Mg10Zn9Ga6B12Ir2 (space group C2/m, #12) by ML-r²SCAN → interband part of Im ε(ω) at a photon energy of 0.5 eV 44
Ca2AsSn7 (space group P4mm, #99) by ML-r²SCAN → interband part of Im ε(ω) at a photon energy of 0.5 eV 73
Co6Ga18Zr4Hf3 (space group Im-3, #204) by ML-r²SCAN → interband part of Im ε(ω) at a photon energy of 0.5 eV 52
SrCa2Sn9 (space group P4/mmm) by ML-r²SCAN → interband part of Im ε(ω) at a photon energy of 0.5 eV 163
Co3AlZr3Hf3S2 (space group Pmm2, #25) by ML-r²SCAN → interband part of Im ε(ω) at a photon energy of 0.5 eV 52
AuCu2Th2 (space group C2/c, #15) by ML-r²SCAN → interband part of Im ε(ω) at a photon energy of 0.5 eV 101
Co8Y3 (space group Im-3m, #229) by ML-r²SCAN → interband part of Im ε(ω) at a photon energy of 0.5 eV 67
ordered Zr6.75Ti2.25NiMo3W (space group P-3m1, #164) by ML-r²SCAN → interband part of Im ε(ω) at a photon energy of 0.5 eV 119
NbPd3Ca4 (space group Pmm2, #25) by ML-r²SCAN → interband part of Im ε(ω) at a photon energy of 0.5 eV 50
Ta4SiCo3 (space group P63/mmc, #194) by ML-r²SCAN → interband part of Im ε(ω) at a photon energy of 0.5 eV 87
GaNaY4O (space group Cmcm, #63) by ML-r²SCAN → interband part of Im ε(ω) at a photon energy of 0.5 eV 35
Rh2Nb3 (space group P4/mmm, #123) by ML-r²SCAN → interband part of Im ε(ω) at a photon energy of 0.5 eV 103